Estimated by a model fitted to DFT

{"formula": "V2GaC(0001) [P63/mmc] covered by Sc3InN(111) [Pm-3m]", "xc": "ML-estimated r²SCAN+rVV10", "work of separation [J/m²]": 4.03}
{"formula": "SrSn(111) [Cmcm] covered by Au(100) [Fm-3m]", "xc": "ML-estimated r²SCAN+rVV10", "work of separation [J/m²]": 1.94}